Estimates, from a fitted model

Columns: ML-estimated index n; ML-estimated temperature of fusion [K]; ML-estimated formation enthalpy [eV/atom]; ML-estimated volume per atom [Å³]; ML-estimated high-frequency dielectric constant
NbZnIF6: 1.66, 733, -2.64, 18.91, 2.74
Sr6Ge2NF: 3.40, 1553, -1.20, 26.9, 11.1
ZnFe(SeO3)2 (C2/c): 1.97, 1012, -1.26, 13.39, 3.87
Mn0.78Sb0.22O2: 2.62, 1692, -1.83, 10.05, 6.7
Nd2IrO5: 2.15, 2043, -2.69, 13.74, 7.2
Ba0.3036Sr0.0264Cd0.541Co0.129F2: 1.53, 1199, -2.98, 14.60, 2.32
Sr2Ni3(SbO4)2(SO3)2: 1.81, 1303, -1.87, 13.26, 3.32
Ba2LiGa2F11 (I4/mmm): 1.47, 1078, -3.50, 13.61, 2.16
RbAg2Br3: 1.83, 616, -1.00, 31.1, 3.32
Gd3As5Se12 (I-43m): 3.62, 1024, -0.85, 25.2, 11.3
Sm6MoO12: 2.14, 2187, -3.47, 14.40, 4.36
LiNO2: 1.53, 524, -1.00, 11.09, 2.51
(PH4)2SnCl6: 1.74, 323, -0.56, 17.54, 3.09
K3NaFeCl5.4W0.6: 1.69, 794, -1.72, 26.2, 2.85
Ga(HO)3 (P21/c): 1.65, 768, -1.49, 7.99, 2.77
SrIBr: 1.91, 944, -2.24, 35.2, 3.67